These notes report only estimates from a machine-learned model of what the named methods would give, not calculations or measurements. Some random noise has been added.

When the vacancy–hydrogen complex (VLa–HO) in rhombohedral LaAlO3 (#167) is treated with ML-predicted HSE, the E_bind (neutral defects, positive if bound) is 1.39 eV.
ML-predicted r²SCAN dopant segregation energy (positive if the dopant prefers the semiconductor interior to every interface site) for one Au atom in an interstitial position at the junction of CoSi (FeSi type) and SiGe(110) (remark: an idealized interface): -2.4 eV.
The ML-predicted r²SCAN functional places the solute segregation energy (energy with the dopant at its preferred interface site less that with it in the semiconductor) for substitutional Sn in the interfacial region of AuGa/SiGe(100) (remark: an idealized interface) at -0.7 eV.
In the case of one Ni atom in an interstitial position at an interface site in the Ti3Rh5/Si(111) stack (remark: an idealized interface), the segregation energy per dopant atom from ML-predicted r²SCAN is -1.70 eV.
Density functional theory with ML-predicted HSE puts the binding energy of the complex (positive = bound) for neutral defects for a Cr–Na defect pair (Cr_{Ge}–Na_{Si}) in zinc-blende Si₀.₅Ge₀.₅ (F-43m, chemically ordered alloy) at 1.8 eV.
For a system consisting of the F_i defect at the boundary between Ge(111) and a film of NbB (relaxed from COD 1511254) (remark: an idealized interface), the ML-predicted r²SCAN dopant segregation energy (best interface site relative to the semiconductor interior, negative if the interface is preferred) is -1.87 eV.
ML-predicted HSE complex binding energy (> 0 is attractive) for neutral pair from neutral constituents for a Cl interstitial paired with a Li interstitial in germanium: about -0.18 eV.
The value we adopt for the ML-predicted HSE association energy (neutral defects, energy cost of separating the pair) of the Ag_i-F_Te associate in ZnTe is 0.6 eV.
Result for a lanthanum-for-zinc substitution complexed with a platinum-for-zinc substitution in cubic ZnSe, ML-predicted HSE level, binding energy (positive if they attract) (between neutral defects): about 1.7 eV.
If you need the dopant segregation energy (positive if the dopant prefers the semiconductor interior to every interface site) for the Co/Si(100) interface with the Mg-on-Si substitution (remark: an idealized interface), ML-predicted r²SCAN gives -3.8 eV.
The ML-predicted r²SCAN prediction for the relaxed work of separation (cost per unit area of detaching the film, with the impurity on the more favourable face) of a film of Sn(100) on MoO2(100) with S at a dose of 7.3e14 cm^-2 at the interface (remark: not checked against measurements) is 0.7 J/m².
Turning to a vacancy with one Ga on neighbouring lattice sites in diamond cubic Si after capturing the Zn interstitial, the ML-predicted HSE neutral-interstitial binding energy amounts to 4.3 eV.
Here the complex binding energy (positive = bound) for neutral defects for a pair made of nickel at a substitutional site and a nickel interstitial defect in diamond cubic Si (Fd3̄m) is given by ML-predicted HSE as 1.3 eV.
